# Properties predicted by machine learning for real and hypothetical materials (not first-principles results)

In(101) on Sc₂O₃(110) (bixbyite structure) / ML-r²SCAN+rVV10 with HSE06 band edges / electron injection barrier 1.9 eV